Surrogate-model predictions

Calculations on a complex of one Si atom in place of a host N atom and one Na atom in place of a host Si atom at nearest-neighbour separation in beta-Si3N4 with ML-predicted HSE06 yield a binding energy (positive if they attract) (Na_Si(-3) + Si_N(+1) → Na_Si–Si_N(-2)) of 2.88 eV.

With ML-estimated HSE06, we obtain for Hf on O's site next to Ti on Hf's site in m-HfO2 a binding energy of the pair in charge state 0 of 1.92 eV.

With ML-estimated HSE06, we obtain for a Sc_Al substitution paired with interstitial F in α-Al2O3 (R-3c) a binding energy (positive if they attract) (Fermi level at the valence band's top) of 0.39 eV.

With ML-predicted HSE06, we obtain for a nearest-neighbor pair of F on the O site and C replacing an O atom in rutile SnO2 (P42/mnm) a binding energy for E_F pinned at mid-gap of -0.44 eV.

Calculations on the As-on-In substitution with the Sn_In substitutional defect as its nearest neighbour in zinc-blende InP with ML-estimated HSE06 yield a E_B (neutral) of 0.14 eV.

Calculations on a nearest-neighbor pair of Te on the O site and Li replacing a Zn atom in wurtzite ZnO with ML-estimated HSE06 yield a binding energy for E_F pinned at the valence band's top of 3.29 eV.

With ML-HSE06, we obtain for the 1NN complex of the Nb_Ga substitutional defect with substitutional In on the Ga site in wurtzite GaN a complex binding energy, In_Ga(0) + Nb_Ga(+2) → In_Ga–Nb_Ga(+2) of 0.09 eV.

With ML-estimated HSE06, we obtain for B on the Si site paired with In on the C site in 4H-SiC a binding energy (positive if they attract) (B_Si(-1) + In_C(+2) → B_Si–In_C(+1)) of 2.81 eV.

With surrogate HSE06, we obtain for a complex of Ag replacing a Ga atom and a C_As substitution in CuAu-I ordered InGaAs2 (an ordered alloy) a binding energy (attraction positive) for Ag_Ga(-1) + C_As(-1) → Ag_Ga–C_As(-2) of -0.2 eV.

Calculations on the Ca_Be-Ge_Be complex in wurtzite BeO (P63mc) with estimated HSE06 yield a fixed-charge binding energy for Ca_Be(0) + Ge_Be(-2) → Ca_Be–Ge_Be(-2) of 0.68 eV.

Calculations on a complex of an Al atom occupying a Zr site and a Na_i interstitial in monoclinic ZrO2 with ML-estimated HSE06 yield a binding energy (positive if they attract) (Fermi level at the conduction band's bottom) of 0.81 eV.

Calculations on interstitial Na beside La substituting for Ga in zinc-blende GaP (F-43m) with ML-predicted HSE06 yield a neutral complex dissociation energy of 0.17 eV.